These calculated values have been blurred a little, so none is exact.

Method: approximate PBE0; property: pairing energy for (Sn<sub>Si</sub>–Va<sub>O</sub>)<sup>×</sup> formed from Sn<sub>Si</sub><sup>×</sup> + Va<sub>O</sub><sup>×</sup> (> 0 is attractive); structure: tin incorporated on the silicon sublattice next to a vacant oxygen site (SnSi–VO) in low quartz (SiO<sub>2</sub>); value: 2.47 eV.
Approximate DFT (r2SCAN) puts the pairing energy for (Al<sub>Si</sub>–O<sub>C</sub>)<sup>×</sup> formed from Al<sub>Si</sub>′ + O<sub>C</sub><sup>•</sup> (> 0 is attractive) for aluminum incorporated on the silicon sublattice next to oxygen incorporated on the carbon sublattice (AlSi–OC) in 4H-SiC at about 1.35 eV.
The entry for Im-3m Li(100) on R-3c FeBO3(10-14) (remark: this method failed a lab check: a barrier's change between two metals on one substrate) records the approximate r2SCAN+rVV10 with HSE06 band edges electron Schottky barrier as 1.1 eV.
In this work, the (0/-1) CTL above the VBM for magnesium incorporated on the zinc sublattice next to a zinc-on-gallium antisite (MgZn–ZnGa) in InGaZnO<sub>4</sub> (indium gallium zinc oxide) (P2/m, chemically ordered alloy) at the approximate hybrid DFT (HSE06) level is 0.53 eV.
Evaluating the barrier to long-range migration in three dimensions for interstitial germanium (Ge<sub>i</sub>) diffusion in wurtzite BeO (+4 charge state) (remark: In r2SCAN another form that isn't compact lies up to 0.2 eV below the one that the barrier counts from) with approximate DFT (r2SCAN) gives 3.1 eV.
The approximate HSE06 + SOC number for the E<sub>c</sub>(In<sub>0.0625</sub>Al<sub>0.9375</sub>As<sub>0.4375</sub>P<sub>0.5625</sub>) - E<sub>c</sub>(In<sub>0.375</sub>Ga<sub>0.625</sub>As) of the In<sub>x</sub>Ga<sub>1−x</sub>As (x = 0.375)/In<sub>0.0625</sub>Al<sub>0.9375</sub>As<sub>0.4375</sub>P<sub>0.5625</sub> heterojunction (substrate: GaAs(001)) is about 0.40 eV.
Checked the approximate PBE0 (+4/+3) CTL above the VBM for nitrogen incorporated on the oxygen sublattice next to yttrium incorporated on the aluminum sublattice (NO–YAl) in α-Al<sub>2</sub>O<sub>3</sub> (remark: N_O–Y_Al(+4) may not be converged; the host may rearrange around N_O–Y_Al(+3); the host may rearrange around N_O–Y_Al(+4)) and got 0.81 eV.
[approximate r2SCAN (VASP, relaxed, k points: 4)] The dopant segregation energy referenced to the bulk for P for Si in plane 1 (site 1, with 2 Ge and 2 Si as neighbours) at a contact of amorphous Ti0.33(Si,Ge)0.67 on Si0.5Ge0.5, sample 2 is -1.23 eV.
